Within ML-r2SCAN, CsZn₂(LaO₃)F₂ (space group R32, #155) is found to have a predicted band gap of 3.03 eV.
Within ML-r2SCAN with hybrid band edges, amorphous Si0.8Al0.2O1.9 on monolayer MoSe2 (remark: a learned potential made the glass; this method failed a lab check) is found to have an electron barrier of 2.43 eV.
Within ML-r2SCAN, a neutral missing Te atom in Nb₃Te₄ (space group P6₃/m, #176) (tellurium-rich environment) is found to have a formation energy of 2.98 eV.
Ac₃Se (space group Pmmm, #47) was studied in ML-LDA, where its formation energy equals -0.91 eV per atom.
Within ML-r2SCAN+rVV10, amorphous Ti70Hf22Ba8 oxide (remark: a learned potential made the glass) is found to have a formation energy of -3.43 eV/atom.
Within ML-r2SCAN+rVV10 with HSE06 band edges, a PbO(100)/Ca₃V₂O₈(100) stack is found to have a valence offset (film less substrate) of 2.04 eV.
Within ML-r2SCAN+rVV10 with HSE06 band edges, SrSn₂As₂(0001) deposited on Ba₂ZnN₂(001) (remark: this method failed a lab check) is found to have an electron barrier of 0.85 eV.
Fm-3m Ar(100) on I4/mmm Bi2O2Se(112) was studied in ML-r2SCAN+rVV10 with HSE06 band edges, where its valence offset (film less substrate) equals -5.74 eV.
niobium gallium tantalum oxide glass (Ga/(Nb+Ga+Ta) = 0.3, Ta/(Nb+Ga+Ta) = 0.13) was studied in ML-r2SCAN+rVV10 (remark: a learned potential made the glass), where its density equals 4.83 g/cm³.
Within ML-r2SCAN+rVV10, bilayer NbRhSe4 (remark: this method failed a lab check) is found to have a work of separation of 0.354 J/m².
Within ML-r2SCAN+rVV10, MgCd₅As₂Cl₆ (space group P-3m1, #164) is found to have a hole mass of 3.8 m_e.
P-62m CaAgP(0001) on P-4m2 HgCdTe2(001) [zincblende (100)] was studied in ML-r2SCAN+rVV10 (remark: this method failed a lab check), where its work of separation equals 1.03 J/m².